Estimates, from a fitted model

# ML-estimated compression modulus [GPa]; ML-estimated thermal conductivity [W/(m K)]; ML-estimated average volume per atom [Å³]; ML-estimated highest optical phonon frequency [THz]
Nb2.25V0.75Sn0.9: 168 3.81 17.63 7.65
CdHgTe2: 39.4 1.27 33.8 4.51
GaS8Ti4: 88 1.52 18.76 12.6
Eu0.94Ba0.06CoGe3: 76 12.1 18.65 8.39
CInLa2: 61 3.91 26.5 10.6
FSi (P6_3mc): 21.6 6.5 17.13 19.4
GeORh: 177 8.7 13.38 16.4
Hf2Zn17: 97 28.7 15.27 7.37
Hf0.6Cr0.4C0.967: 253 14.7 10.93 21.3
Li9O15P3S: 63 2.41 10.17 39.4
BePt2: 242 64 12.71 12.4
IrLi2O9Si2Zn2: 107 2.97 11.28 30.8
ClO8VYb4: 121 2.30 13.94 24.2
CaMoS4: 43.4 2.40 23.3 14.9
ZnCrO4: 77 3.52 12.48 28.5
Mg0.8Mn0.2O: 160 10.1 9.77 15.5
AlErO3: 211 6.7 10.07 21.9
Te2Zn: 47.3 1.52 27.6 5.75
Y0.4Nd0.6H2.9: 75 3.71 10.49 46.4
NaPdBF6: 31.8 2.45 13.02 28.9
B0.9Si0.1: 172 27.3 8.54 32.9
MoS4Sr: 38.1 2.11 25.0 15.1
CoO5S2: 28.1 2.80 13.72 34.3
Fe3CuBr8: 18.2 1.90 26.7 7.81